# Properties predicted by machine learning for possibly hypothetical materials (not calculations)

Formula & Symmetry & System & Functional & Remark & Result \\
\hline
CBrF$_6$ & P2$_1$ & - & ML-r2SCAN and r2SCAN+rVV10 & - & electronic part of the relative permittivity (ε$_{el}$) 2.21 \\
TlLaTe$_2$ & R$\bar{3}$m & lanthanum self-interstitial & ML-HSE06 hybrid DFT & further charges may be stable & (+1/0) charge transition level above the VBM 1.18 eV \\
SrMnBiF & P4/nmm & - & ML-r2SCAN meta-GGA & - & estimated band-gap energy 1.04 eV \\
RuZn$_3$/H-terminated diamond(100) Schottky junction & - & - & ML-r2SCAN with HSE06 band edges & this method failed a lab check & Φ$_{Bn}$ 4.91 eV \\
Th$_8$O$_7$ & Fm$\bar{3}$m & - & ML-r2SCAN meta-GGA & - & ρ(300 K) 48 uOhm cm \\
KNaLiTlF$_6$ & P2$_1$ & - & ML-HSE06 hybrid DFT & - & estimated band-gap energy 5.47 eV \\
Sc3TaN4 & Cmmm & (010) surface & ML-r2SCAN meta-GGA & - & surface energy per unit area 1.49 J/m² \\
amorphous Sb53Al38Ti9 oxynitride with 14% N & - & - & an ML model of a learned potential & - & density ρ 4.44 g/cm3 \\
BaTe$_2$(101)/Cu$_2$ZnSnS$_4$(100) interface & - & - & ML-r2SCAN+rVV10 with HSE06 band edges & - & valence band offset (BaTe$_2$ relative to Cu$_2$ZnSnS$_4$) 0.48 eV \\
Ge$_{22.5}$Al$_{17}$O$_{40.5}$N$_{20}$ glass & - & - & an ML model of a learned potential & - & density ρ 3.62 g/cm3 \\
ZnSe$_{1-x}$Te$_x$ (x = 0.6875)/InAs$_{1-x}$P$_x$ (x = 0.9375) heterojunction, (001) orientation, at the in-plane lattice constant of ZnSe$_{0.3125}$Te$_{0.6875}$ & - & - & ML-HSE06 + SOC & this method failed a lab check & conduction band offset (InAs$_{0.0625}$P$_{0.9375}$ relative to ZnSe$_{0.3125}$Te$_{0.6875}$) -0.77 eV \\
GdSc(AsO$_4$)$_2$ & I$\bar{4}$m2 & - & ML-r2SCAN meta-GGA & - & G-modulus 62 GPa \\
amorphous Ge26Sb37Te37 & - & - & ML-r2SCAN+rVV10 & a learned potential made the glass & E 28.6 GPa \\
LaZn(110)/InSbS$_3$(001) & - & - & ML-r2SCAN+rVV10 with HSE06 band edges & this method failed a lab check & Φ$_{Bn}$ 0.23 eV \\
Bi$_2$TeSe$_2$ & R$\bar{3}$m & sodium interstitial defect, optimal growth conditions for forming the defect & ML-r2SCAN+rVV10 with HSE06 band edges & further charges may be stable & formation energy with the Fermi level at midgap 0.27 eV \\
BiSiTe2 & P3m1 & neutral Te vacancy, Te-rich & ML-r2SCAN+rVV10 & - & formation energy E$_f$ 0.93 eV \\
Si$_{32.3}$Y$_{4.6}$Ti$_{1.1}$O$_{38.4}$N$_{23.6}$ glass & - & - & an ML model of a learned potential & - & density ρ 2.97 g/cm3 \\
K$_3$RbCa$_2$Cd$_4$S$_8$ & C2/m & - & ML-r2SCAN+rVV10 & - & hole effective mass m$_p$* 1.53 m0 \\
SrCuSb$_2$ & P4/nmm & (110) surface & ML-r2SCAN+rVV10 & - & surface energy per unit area 0.70 J/m² \\
Hf$_7$FeGe$_2$BSb & I4/mmm & - & ML-r2SCAN meta-GGA & - & estimated band-gap energy 0.00 eV \\
Ba$_8$Hf$_4$Fe$_2$BN$_6$ & C2/m & neutral nitrogen-site vacancy, N-rich conditions & ML-r2SCAN meta-GGA & - & formation energy E$_f$ 3.51 eV \\
ThZn$_2$Si$_2$B$_4$O$_{14}$ & P2$_1$ & - & ML-r2SCAN meta-GGA & - & electronic part of the relative permittivity (ε$_{el}$) 3.31 \\
Hf-Pb-O glass (cation ratio Hf:Pb = 84:16) & - & - & ML-r2SCAN meta-GGA & a learned potential made the glass & static dielectric constant 20.1 \\
Ba$_3$Ga$_3$SbSi$_2$O$_{14}$ & P321 & - & ML-GW (G0W0 from r2SCAN) & - & estimated band-gap energy 6.23 eV \\